formula  symmetry  case  theory  remark  result
Cs2Ga6SnI6O27  P-1  -  ML-r2SCAN+U and HSE06  -  clamped-ion dielectric permittivity ε(∞) 3.3
Al0.3125Ga0.6875N/Mg0.375Cd0.25Zn0.375O on GaN(0001)  -  -  ML-HSE06 + spin-orbit coupling  this method failed a lab check  conduction band offset Ec(Mg0.375Cd0.25Zn0.375O) − Ec(Al0.3125Ga0.6875N) -0.8 eV
SnSi9C10  P3m1  temperature: 300  ML-r²SCAN  -  mean κ_lat at 300 K with no phonon–isotope scattering (r2SCAN phonon BTE) 200 W/(m·K)
Mn(TeO2)2(AsF6)2  Fdd2  -  ML-HSE  -  clamped-ion dielectric permittivity ε(∞) 2.3
Cd4SeS3  Pmn2_1  -  ML-r²SCAN  -  electron band mass 0.15 m_e
film of Ni3B on N-terminated diamond(001)  -  -  ML-r²SCAN  -  γ_int 3.5 J m⁻²
Cs14Ca3SCl8  P-1  -  ML-r²SCAN  -  estimated electronic band gap 0.0 eV
TlCo3Al4S8  P-1  -  ML-r2SCAN+rVV10  -  shear modulus 25 GPa
As2O  C2/m  -  ML-r²SCAN  -  ΔEf -0.5 eV per atom
RbDyMg2CdSe7 (010) surface  Cmcm  -  ML-r²SCAN  4f levels left out  IP 3.2 eV
Y0.71Ga0.07Ge0.22 metallic glass  -  -  ML-r²SCAN  a learned potential made the glass  total dielectric constant (electronic + ionic) 18
Mg5Pd2Au  Pbam  (101) surface  ML-GGA-PBEsol  -  surface formation energy 1.1 J m⁻²